Estimated by a model fitted to DFT

ML-estimated r2SCAN+rVV10 run on cubic HfW2(111) on fcc Pt(111) finished: interface separation energy = 6.26 J/m2
ML-estimated r2SCAN+rVV10 run on cubic Nb3Pt(110) on cubic Mo3Ge(110) finished: interface separation energy = 6.3 J/m2
ML-estimated r2SCAN+rVV10 run on hexagonal ZrB2(10-11) on cubic Ba3SnO(110) finished: interface separation energy = 1.14 J/m2
ML-estimated r2SCAN+rVV10 run on hexagonal Ta4AlC3(0001) on zinc-blende BeTe(110) (remark: this method failed a lab check: work of separation) finished: interface separation energy = 2 J/m2
ML-estimated r2SCAN+rVV10 run on hexagonal NiSb(10-11) on cubic PbS(100) (remark: this method failed a lab check: work of separation) finished: interface separation energy = 1.29 J/m2
ML-estimated r2SCAN+rVV10 run on D022 NbGa3(101) on tetragonal Hf2Si(211) finished: interface separation energy = 3.38 J/m2
ML-estimated r2SCAN+rVV10 run on tetragonal CuGaSe2(101) on cubic TlBr(110) finished: interface separation energy = 0.36 J/m2
ML-estimated r2SCAN+rVV10 run on SnSe(100) (Pnma) on tetragonal MnO2(100) finished: interface separation energy = 0.72 J/m2
ML-estimated r2SCAN+rVV10 run on P6422 TaSi2(10-10) on P4/nmm SrTiN2(001) (remark: this method failed a lab check: work of separation) finished: interface separation energy = 2.04 J/m2
ML-estimated r2SCAN+rVV10 run on cubic BaNbO3(110) on hexagonal NbSi2(0001) finished: interface separation energy = 1.62 J/m2
ML-estimated r2SCAN+rVV10 run on cubic GaAs(100) on cubic GaP(100) finished: interface separation energy = 2.63 J/m2
ML-estimated r2SCAN+rVV10 run on tetragonal Hf3Te2(001) on cubic SrTl(100) finished: interface separation energy = 1.03 J/m2
ML-estimated r2SCAN+rVV10 run on InSe(0001) (P6_3/mmc) on cubic C(111) finished: interface separation energy = 0.8 J/m2
ML-estimated r2SCAN+rVV10 run on Sb(0001) on TiAl-ended Ti3AlC(111) (antiperovskite structure) (remark: this method has passed no lab check, and failed one on pairs that react) finished: work of interfacial separation per unit area = 1.89 J/m2
ML-estimated r2SCAN+rVV10 run on orthorhombic Cd2GeAs4(001) on orthorhombic AlGaN2(010) [wurtzite (10-10)] finished: interface separation energy = 0.88 J/m2
ML-estimated r2SCAN+rVV10 run on orthorhombic Ag2SO4(001) on xenotime TbPO4(110) finished: interface separation energy = 1.14 J/m2
ML-estimated r2SCAN+rVV10 run on P-3m1 Sc2C(0001) on I4/mmm WSi2(001) finished: interface separation energy = 3.69 J/m2
ML-estimated r2SCAN+rVV10 run on rhombohedral CdCl2(0001) on tetragonal CdSiAs2(110) finished: interface separation energy = 0.18 J/m2
ML-estimated r2SCAN+rVV10 run on hexagonal Hf(10-11) on tetragonal TiAl(001) finished: interface separation energy = 4.08 J/m2
ML-estimated r2SCAN+rVV10 run on marcasite-type OsSb2(010) on orthorhombic CuSbS2(001) finished: interface separation energy = 0.84 J/m2
ML-estimated r2SCAN+rVV10 run on I4/mcm Mo5Si3(110) on Fm-3m Mg2Sn(110) (remark: this method failed a lab check: work of separation) finished: interface separation energy = 2.15 J/m2
ML-estimated r2SCAN+rVV10 run on hexagonal Hf(0001) on Heusler Co2MnGe(110) finished: interface separation energy = 4.48 J/m2
ML-estimated r2SCAN+rVV10 run on cubic BaZrO3(100) on tetragonal KN3(001) finished: interface separation energy = 0.74 J/m2
ML-estimated r2SCAN+rVV10 run on I41/amd WB(001) on P6/mmm ThNi2(10-10) finished: interface separation energy = 4.25 J/m2
ML-estimated r2SCAN+rVV10 run on NaTl-type LiGa(111) on hexagonal ZrNi3(10-10) finished: interface separation energy = 2.3 J/m2
ML-estimated r2SCAN+rVV10 run on hexagonal Ti(0001) on orthorhombic YSi(010) finished: interface separation energy = 2.46 J/m2
ML-estimated r2SCAN+rVV10 run on rhombohedral MoB2(01-12) on rock-salt LiH(100) (remark: this method failed a lab check: work of separation) finished: interface separation energy = 1.76 J/m2
ML-estimated r2SCAN+rVV10 run on film of V(110) on B-ended aluminium diboride-type HfB2(0001) (remark: this method has passed no lab check, and failed one on pairs that react) finished: work of interfacial separation per unit area = 6.69 J/m2
ML-estimated r2SCAN+rVV10 run on fcc Ag(100) on monoclinic BeP2(110) (remark: this method failed a lab check: work of separation) finished: interface separation energy = 1.11 J/m2
ML-estimated r2SCAN+rVV10 run on ilmenite-type CaSnO3(10-14) on monoclinic LaTaO4(100) finished: interface separation energy = 1.57 J/m2
ML-estimated r2SCAN+rVV10 run on tetragonal CdSnAs2(110) on tetragonal Cu2ZnSiTe4(110) finished: interface separation energy = 0.74 J/m2
ML-estimated r2SCAN+rVV10 run on film of RuAl(110) on ilmenite-type ZnTiO3(0001) (remark: this method failed a lab check: a work of adhesion's change between two substrates) finished: work of interfacial separation per unit area = 1.28 J/m2